Surrogate-model predictions

At the estimated HSE06 level, lutetium on the hafnium site beside silver in place of one hafnium atom in polar orthorhombic HfO2 (remark: shallow levels aren't counted) shows a +1/0 charge-state transition energy above the VBM of 0.57 eV.

At the surrogate HSE06 level, the Hf_Zr-Cl_i complex in monoclinic ZrO2 (P21/c) (remark: shallow levels aren't counted) shows a 0/-1 ionization level above the VBM of 3.55 eV.

According to surrogate HSE06, a complex of Ti on the Al site and a Be interstitial in wurtzite AlN (remark: shallow levels aren't counted) has a transition level above valence band (+2/+1) of 3.13 eV.

At the ML-estimated HSE06 level, Sb on C's site next to Si on C's site in 4H-SiC (P63mc) (remark: shallow levels aren't counted) shows a +2/+1 level relative to the VBM of 0.38 eV.

At the estimated HSE06 level, a nearest-neighbor pair of Si in place of one Sr atom and C replacing an O atom in tetragonal SrTiO3 (remark: shallow levels aren't counted) shows a thermodynamic +6/+4 level above the valence band of 2.54 eV.

At the ML-predicted HSE06 level, La at a site normally held by Ga immediately neighbouring a single Mg atom replacing Ga in β-Ga2O3 (remark: shallow levels aren't counted) shows a ε(+1/0) − E_V of 0.63 eV.

At the surrogate HSE06 level, Sn on Al's site next to interstitial Cr in zinc-blende AlAs (F-43m) (remark: shallow levels aren't counted) shows a ε(+1/0) referenced to the valence band edge of 2.02 eV.

At the ML-estimated HSE06 level, Cd substituting for Si and Ag substituting for Si side by side in diamond cubic Si (remark: shallow levels aren't counted) shows a 0/-1 ionization level above the VBM of 0.55 eV.

According to estimated HSE06, an As_O substitution next to beryllium substituting for zirconium in HfZrO4 (Pc) (an ordered alloy) (remark: shallow levels aren't counted) has a transition level above valence band (+1/-1) of 2.92 eV.

According to surrogate HSE06, interstitial Cu next to interstitial O in zinc-blende ZnTe (remark: shallow levels aren't counted) has an energy of the +1/-1 transition above the valence band top of 1.96 eV.

At the estimated HSE06 level, a defect pair of a nickel atom occupying a gallium lattice site and a vanadium interstitial defect in wurtzite GaN (P63mc, No. 186) (remark: shallow levels aren't counted) shows a double donor level (+2/+1) above E_v of 1.75 eV.

At the estimated HSE06 level, the first-neighbour pair formed by an empty Si lattice site and Cu substituting for Zr in zircon-type ZrSiO4 (remark: shallow levels aren't counted) shows a -1/-2 ionization level above the VBM of 2.28 eV.